Values estimated by a neural network for real and hypothetical materials.

ScNi/GaN(10-10) by ML-r2SCAN with HSE06 band edges (remark: this method failed a lab check) -> Schottky barrier height for electrons 0.68 eV
Ag7Sn in No. 225 by ML-DFT-r2SCAN -> plasma energy 6.52 eV
Mg3ScSn5 in No. 193, (10-11) surface plane by ML-r2SCAN+rVV10 -> work function 4.06 eV
Mg6AlGa27Ag8Sn5 in No. 82 by ML-DFT-r2SCAN -> plasma energy 3.52 eV
amorphous As51Te49 by ML-r2SCAN+rVV10 (remark: a learned potential made the glass) -> Young's modulus (Y) 20.2 GPa
ZnInPSe in No. 160, interstitial selenium diffusion, path: the easiest by ML-r2SCAN+rVV10 on a learned potential's paths -> migration energy ΔE_m 0.63 eV
Cr4Ni3Pd18Se18 in P1 by ML-DFT-PBEsol -> G 31.3 GPa
amorphous Se53Li34Al13 oxynitride with 17% N by ML-DFT-r2SCAN (remark: a learned potential made the glass) -> ΔE_form -1.79 eV atom⁻¹
Mg2As2O7 in No. 15, substitutional molybdenum impurity at the arsenic site (Mo_As) by ML-DD-RSH-CAM (remark: further charges may be stable) -> acceptor ionization energy (0/-1) 6.79 eV
Sr2Pt16Mg in R3m by ML-DFT-r2SCAN -> ΔE_f -0.48 eV atom⁻¹
Sr6AuO8 in No. 139 by ML-DFT-r2SCAN -> ΔE_f -2.43 eV atom⁻¹
Ag10Si4O13 in No. 2, substitutional germanium impurity at the oxygen site (Ge_O) by ML-DFT-HSE06 (remark: further charges may be stable) -> donor level (+1/0) above E_v 0.72 eV
Im-3m W(110)/I4/mmm Bi2O2Se(101) by ML-r2SCAN+rVV10 (remark: this method failed a lab check) -> work of separation 2.07 J m⁻²
Ca3NbN3 in Amm2 by ML-r2SCAN+rVV10 -> isotopically pure average lattice thermal conductivity at room temperature (r2SCAN, BTE) 6.3 W/mK
bcc Ge, dilute Zr impurity by ML-DFT-r2SCAN -> enthalpy of solution from the pure element 0.03 eV
amorphous 63.9In2O3-24.6MgO-11.5SnO2 (mol%) by ML-r2SCAN+rVV10 (remark: a learned potential made the glass) -> volumetric mass density 6.47 g/cm³
Sr4CaYCu4Ga2O14 in No. 5 by ML-DFT-PBEsol -> estimated E_g 0.00 eV
Zr2Ag/Ge(100) by ML-r2SCAN with HSE06 band edges (remark: this method failed a lab check) -> Schottky barrier height for electrons 0.42 eV
amorphous As27Ge18Te24Se31 by ML-DFT-r2SCAN (remark: a learned potential made the glass) -> static dielectric constant 14.1
Ba3La6V2O6 in No. 187 by ML-r2SCAN+rVV10 -> estimated E_g 0.00 eV
LaIr2/α-Ga2O3(0001) by ML-r2SCAN with HSE06 band edges (remark: this method failed a lab check) -> Schottky barrier height for electrons 0.51 eV
Sr2Ca9P3F13 in No. 4 by ML-DFT-r2SCAN (remark: without LO-TO splitting) -> highest phonon wavenumber at q = 0 (without LO–TO splitting) 442 cm^-1
amorphous Fe75Ga18Ti7 oxide by an ML model of a learned potential -> volumetric mass density 4.29 g/cm³
MnScAlS4 in No. 74 by ML-DFT-r2SCAN -> electronic dielectric constant 6.56